Estimates, from a fitted model

# ML-estimated fundamental gap [electronvolts]; ML-estimated coefficient of linear thermal expansion [10⁻⁶/K]; ML-estimated thermal conductivity k [W/mK]
Ba2Ca2P2O is 1.44 15.3 1.18
Li$_{2}$Cd$_{3}$S$_{4}$O$_{12}$ is 4.97 15.6 1.53
Fe$_{2}$Dy$_{0.5}$Tm$_{0.5}$P$_{3}$O$_{12}$ (P6$_{3}$/m, no. 176) is 2.87 6.3 3.67
Ba$_{1.3}$Sr$_{0.7}$ZnWO$_{6}$ is 3.60 11.5 2.20
Cs$_{2}$Ta$_{3}$Se$_{4}$ is 0.93 19.4 2.03
CsAg$_{2}$TeI$_{6}$ is 1.61 32.4 0.241
Rb$_{2}$EuI$_{4}$ is 2.91 31.1 0.77
InGaTe3 is 1.06 11.2 0.93
Rb$_{3}$H$_{12}$C$_{8}$N$_{9}$O$_{8}$ is 4.22 29.8 1.44
Hf0.1Ta0.9N0.5O1.5 is 1.98 4.9 3.36
Na$_{2}$Si$_{4}$Ni$_{2}$S$_{11}$ is 1.86 15.7 2.20
FeC$_{4}$S$_{6}$F$_{6}$ is 3.14 21.9 2.33
Ti$_{0.9}$V$_{0.1}$O$_{2}$ is 2.80 8.3 4.19
La$_{2}$Ga$_{0.33}$Sb$_{0.4}$As$_{0.6}$S$_{5}$ is 2.06 12.6 0.89
KGaS2 is 3.65 19.8 2.77
RbEuCl$_{3}$ (P4/mbm, no. 127) is 2.97 26.2 1.06